About these data: all values are estimated by a machine-learned model of the named method and are neither calculated nor measured. Some random noise has been added.

With the estimated HSE06 functional, the neutral-pair binding energy for substitutional Na on the Ge site directly beside the Y_Ge substitutional defect in SiGe, ordered as zinc blende (the real alloy is random) works out to 3.3 eV.
Evaluating the binding energy for a single P atom replacing O adjacent to the C_O substitutional defect in polar orthorhombic HfO2 (remark: all defects neutral) with estimated HSE06 gives 2.07 eV.
In the case of a vacancy with three Bi and one Ga on neighbouring lattice sites in germanium, the total neutral-cluster binding energy from estimated HSE06 is 5.2 eV.
When one Zn atom in place of a host Si atom at the Si(110) face beneath a layer of TiPt3 (relaxed from COD 1539263) (remark: an idealized interface) is treated with estimated r2SCAN, the interface segregation energy is -1.6 eV.
Property: pair binding energy (neutral charge states, negative if unbound); system: substitutional O and Mo at a site normally held by Ge on neighbouring sites in Ge; estimated HSE06 value: about 2.06 eV.
What does estimated HSE06 give for the defect-pair binding energy of 3C-SiC with H substituting for C sitting right next to interstitial Ti (remark: all defects neutral)? 3.6 eV.
Our estimated r2SCAN estimate of the segregation energy (final minus initial energy as the dopant leaves the semiconductor interior for the best interface site) for one Sb atom in place of a host Si atom at the plane of contact between Sc (hcp) and SiGe(001) (remark: an idealized interface) is -0.8 eV.
Using estimated r2SCAN+rVV10, we find that the relaxed film-substrate work of separation for W(110) deposited over Cr at an areal density of 10.5 nm^-2 on matlockite-type LaOBr(001) (remark: this method failed a lab check: a work of adhesion's change between two substrates) is 1.0 J/m2.
Turning to Ni(111) in contact with SnO2(100) (rutile structure) across an interface containing 0.17 ML of C (remark: this method failed a lab check: a work of adhesion's change between two substrates), the estimated r2SCAN+rVV10 relaxed adhesion energy (work per area to split the interface, minimized over which surface keeps the impurity) amounts to 1.6 J/m².
